# Values estimated by a neural network for materials that may not exist (not first-principles results)

When the ZnGeN$_{2}$(010) [Pna2$_{1}$]/ZnGa$_{2}$O$_{4}$(110) [Fd$\bar{3}$m] heterointerface is calculated with ML-r2SCAN+rVV10 with HSE06 band edges, the CBO (film − the substrate) is 0.21 eV.
When YNi$_{2}$Au in P4mm, no. 99 is calculated with ML-DFT-r2SCAN, the K/G is 2.77.